Crystal	Symmetry	Case	Functional	Remark	Result
amorphous Y-Zr-O-N (cation ratio Y:Zr = 69:31, N/(N+O) = 0.25)	-	-	ML-r²SCAN+rVV10	a learned potential made the glass	modulus of elasticity in tension 117 GPa
Co9Th2CaNa6H6	I4/mmm	-	ML-r2SCAN	-	predicted E_gap 0.00 eV
amorphous barium titanium silicon oxide (Ti/(Ba+Ti+Si) = 0.1, Si/(Ba+Ti+Si) = 0.07)	-	-	ML-r²SCAN with HSE06's shift	a learned potential made the glass; this method failed a lab check	predicted band gap energy by the Tauc method 3.95 eV
Mn3Sb2P	C2/m	-	ML-r²SCAN+rVV10	without LO-TO splitting	highest-frequency Γ mode without LO–TO splitting 322 cm⁻¹
SnPbCs2 (101)	C2/c	-	ML-r²SCAN+rVV10	-	VBM depth below vacuum 2.22 eV
CaInO3	P63cm	(11-20) surface	ML-r²SCAN+rVV10	-	VBM depth below vacuum 5.37 eV
P63/mmc Ti3Al(10-10) on Fm-3m Rh(111), fit 2	-	-	ML-r²SCAN+rVV10	this method failed a lab check	ideal work of separation (W_sep) 5.73 J/m²
InNa5Cl8	Cmmm	-	ML-r²SCAN+rVV10	without LO-TO splitting	highest-frequency Γ mode without LO–TO splitting 277 cm⁻¹
ZnCoZr2C	P4/mmm	-	ML-r2SCAN	-	bulk modulus B_0 152 GPa
Al0.6875Ga0.3125P0.625Sb0.375/AlAsSb (Sb content 43.75%) interface on AlAs0.3125P0.6875(001)	-	-	ML-HSE06+SOC	this method failed a lab check	CBO (AlAs0.5625Sb0.4375 relative to Al0.6875Ga0.3125P0.625Sb0.375) -0.12 eV
GaAsSb (Sb content 37.5%)/In0.1875Ga0.8125As0.875P0.125 interface on GaAs(001)	-	-	ML-HSE06+SOC	this method failed a lab check	VBO (GaAs0.625Sb0.375 relative to In0.1875Ga0.8125As0.875P0.125) 0.54 eV
trigonal La2O2Se (01-11)/orthorhombic Ca2Ge (001) heterointerface	-	-	ML-r²SCAN+rVV10 with HSE06 band edges	-	VBO (La2O2Se relative to Ca2Ge) -2.60 eV
Bi2O3	Pccn	F-for-O substitution (F_O)	ML-r²SCAN with HSE06 band edges	further charges may be stable	trap level E_t − E_v (0/1+) 2.98 eV
GeNb2O7	Pmm2	-	ML-r2SCAN	-	modulus of elasticity in shear 70 GPa
Re3W2O2N8H5	P2_1/c	-	ML-r2SCAN	-	m_e* 0.65 m0
Os3Hf deposited on a-ZrO2, with 2 interfacial O atoms per nm²	-	-	ML-r2SCAN	a learned potential made the glass	work per unit area to separate the interface without relaxation 3.77 J/m²
BaBi2Se4O12	P-1	Ba vacancy diffusion, ion charge: 2, path: the easiest	ML-r²SCAN on a learned potential's paths	-	migration energy 1.34 eV
ZnSr2As2	Ibam	O-for-As substitution (O_As), optimal growth conditions for forming the defect	ML-r²SCAN+rVV10 with HSE06 band edges	further charges may be stable	E_form (E_F at midgap) 2.09 eV
W2Zr3C4	P-3m1	neutral missing C atom (v_C), C-rich limit	ML-r2SCAN	-	formation enthalpy 0.73 eV
Ir14Pd2Pt10Au	R3m	(11-20) surface	ML-RPBE	-	ΔE_C (RPBE) 1.63 eV
amorphous aluminum boron oxide (B/(Al+B) = 0.27)	-	-	ML-r²SCAN+rVV10	a learned potential made the glass	modulus of elasticity in tension 131 GPa
amorphous SiO2/HfO2 gate stack with 75% La–25% Ti oxide dipole layer	-	-	ML-r2SCAN	a learned potential made the glass; this method failed a lab check; the HfO2 is largely crystalline	threshold voltage shift -0.496 V
RhReSi3	Pbcn	Rh_Si + Si_Rh antisite pair, charge: 0	ML-r²SCAN+rVV10	-	ΔE for site exchange of a nearby atom pair 2.85 eV
ordered Mg0.25Cd0.75HOF	C2/m	-	ML-r2SCAN	-	effective mass of a hole (m*_h) 3.6 m0